Estimated by a model fitted to DFT

1. ordered Hf₀.₅Zr₀.₅O₂ [#7], Ta_Zr–Al_Zr pair, chemically ordered alloy: ML-HSE06 (remark: shallow levels aren't counted) Ec − ε(−1/−2) 0.33 eV
2. baddeleyite-type hafnia, Zr_Hf–Hf_O pair: ML-HSE06 binding energy ((Hf_O–Zr_Hf)′′′ formed from Hf_O′′ + Zr_Hf′, positive means attraction) 0.44 eV
3. alpha-aluminum oxide, Fᵢ–Se_O pair: ML-estimated HSE06 (remark: shallow levels aren't counted) ε(0/−1) − Ev 2.67 eV
4. α-quartz silica [#154], Liᵢ–Hᵢ pair: estimated HSE06 binding energy ((Hᵢ–Liᵢ)× formed from Hᵢ′ + Liᵢ•, positive means attraction) 1.91 eV
5. rutile tin dioxide, V_Sn–Mg_Sn pair: ML-estimated HSE06 (remark: shallow levels aren't counted) ε(−1/−2) − Ev 1.79 eV
6. zinc blende cadmium telluride [#216], migration of the Ti interstitial, q=+4: estimated HSE06 migration barrier 1.3 eV
7. SiC [F-43m], Sn migration by the vacancy mechanism, 3C, on Si's site, paired with a vacancy of Si, charge +4: surrogate r2SCAN migration barrier 6.36 eV
8. 2H-molybdenum disulphide, Hf_Mo–B_Mo pair: surrogate HSE06 (remark: shallow levels aren't counted) ε(0/−1) − Ev 0.19 eV